Compound, Space group, Theory, Longitudinal speed of sound [km s⁻¹]
MgPd5As2, "Immm, orthorhombic", ML-DFT (r2SCAN), 4.19
ZrNb3Mg8, "P3m1, trigonal", ML-DFT (r2SCAN), 5.99
Sr5P2O2, "C2/m, monoclinic", ML-r2SCAN+rVV10, 4.48
Ta2Mn3Ga, P63/mmc, ML-DFT (r2SCAN), 5.07
U2Sc2C, P-3m1, ML-DFT (r2SCAN), 4.09
CoPd2Se2, "Ibam, orthorhombic", ML-DFT (r2SCAN), 4.47
BaSeBi, "P3m1, trigonal", ML-r2SCAN+rVV10, 3.03
Mn4Ni3, Pmma, ML-DFT (r2SCAN), 5.48
CuCaIn2Se4, I-42m, ML-r2SCAN+rVV10, 3.26
Nb2V2C3, "C2/m, monoclinic", ML-DFT (r2SCAN), 8.03
Ba2Bi2O5, "P21/c, monoclinic", ML-DFT (r2SCAN), 3.45
Mg5Ir, "C2/m, monoclinic", ML-DFT (r2SCAN), 4.74
NiNb6S8, P-3, ML-r2SCAN+rVV10, 5.95
ZrSn, "Cmcm, orthorhombic", ML-DFT (r2SCAN), 4.59
ErZrGe, P-62m, ML-DFT (r2SCAN), 4.54
Ca3Ta2Si3, "Cmcm, orthorhombic", ML-DFT (r2SCAN), 5.12
SrBa2O2Pt7, "Cmc21, orthorhombic", ML-DFT (r2SCAN), 3.81
CuInGa4Se8, "P-42m, tetragonal", ML-r2SCAN+rVV10, 3.83
ZnSbIr2Pt2Au8, "P-4m2, tetragonal", ML-DFT (r2SCAN), 3.52
UAsSe, P4/nmm, ML-DFT (r2SCAN), 3.97
La2RuInC, "P4/mmm, tetragonal", ML-DFT (r2SCAN), 4.40
Sc3P, I-42m, ML-DFT (r2SCAN), 6.59
Sr3Mn2Nb2RhO11, "Cm, monoclinic", ML-DFT (r2SCAN), 6.30
AgCuTe2Se4, "I-4, tetragonal", ML-r2SCAN+rVV10, 2.95
Ca3Y5, P4/mmm, ML-DFT (r2SCAN), 4.11
MgIr2Pd2, "P-1, triclinic", ML-DFT (r2SCAN), 4.75
BiGe3Se2, "Immm, orthorhombic", ML-r2SCAN+rVV10, 3.66
Hf3Mg2Fe3, "P-62m, hexagonal", ML-DFT (r2SCAN), 4.12
KSmSe2, R-3m, ML-DFT (r2SCAN), 3.91
Y2AuSn, "Amm2, orthorhombic", ML-DFT (r2SCAN), 4.13
IrAl6Si2, "Amm2, orthorhombic", ML-DFT (r2SCAN), 6.67
Ba7Ir6S19, C2/m, ML-DFT (r2SCAN), 4.04